Crystal & Method & Remark & Material density [g cm⁻³] \\
\hline
amorphous C87B13 & ML-r²SCAN & a learned potential made the glass & 4.37 \\